formula	symmetry	theory	static relative permittivity
orthorhombic Na3NbO4 (sodium orthoniobate)	Pmn21	ML-DFT-r2SCAN	5.1
monoclinic Mn7CdFe8Ni8F48	P2/m	ML-r2SCAN+U and HSE06	7
rhombohedral NaSr3TaO6	R-3c	ML-DFT-r2SCAN	16
LiInSeS	F-43m	ML-r2SCAN and r2SCAN+rVV10	14
tetragonal LuNi3Zr3F21	P4212	ML-PBE0	7
monoclinic TaAlTeO6	Pc	ML-r2SCAN+U, with HSE06's ε∞	24
InSbSe3S	P1	ML-r2SCAN and r2SCAN+rVV10	11
Li8Eu2Mo5O22	P-1	ML-r2SCAN+U and HSE06	9
orthorhombic Sc2TeSe2	Immm	ML-r2SCAN and r2SCAN+rVV10	22
orthorhombic ZnRuO4	Pbcn	ML-r2SCAN+U and HSE06	27
orthorhombic La5InPd2S11	Cmc21	ML-r2SCAN and r2SCAN+rVV10	18
cubic Fr3K2Cr2F12	Fm-3m	ML-r2SCAN+U, with HSE06's ε∞	6.3
orthorhombic BaPdSe2	Cmcm	ML-r2SCAN and r2SCAN+rVV10	18
orthorhombic CaTeO4 (calcium tellurate)	Pbcn	ML-r2SCANh	9
monoclinic Sr2VO3(PO4)	Cm	ML-DFT-r2SCAN	7
rhombohedral BaTi4(AsO4)6	R-3	ML-DFT-r2SCAN	17
Ca3YRhO6	R-3c	ML-DFT-r2SCAN	16
CaMo2O4(SbO4)2	P21/c	ML-DFT-r2SCAN	13
hexagonal CsCrO2	P63/mmc	ML-r2SCANh	11
orthorhombic Ba2InO2(LaO3)	Imma	ML-DFT-r2SCAN	26
AgBiCoF6	P-31c	ML-r2SCAN+U and HSE06	10
orthorhombic Co3GaO6	Cmc21	ML-r2SCAN+U, with HSE06's ε∞	13
triclinic BaAg2HgGe3Te3S5	P1	ML-r2SCAN and r2SCAN+rVV10	14
hexagonal Zr3N4 (zirconium(IV) nitride)	P63/m	ML-DFT-r2SCAN	30
monoclinic Al2In3GaSb6	P2/c	ML-DFT-r2SCAN	16
tetragonal Lu2BeO4	I4/mmm	ML-r2SCAN and HSE06	34
monoclinic Ba4ThCu3NiO12	P2/c	ML-DFT-r2SCAN	23
monoclinic ScGaSiO5	P21/m	ML-DFT-r2SCAN	11
triclinic C16H12N2S4	P-1	ML-DFT-r2SCAN	4.6
monoclinic CaHgO2	C2/c	ML-DFT-r2SCAN	9
rhombohedral Mg2La2CoTe2O12	R-3	ML-r2SCAN+U and HSE06	16
rhombohedral Ca2NH (calcium nitride hydride)	R-3m	ML-r2SCANh	15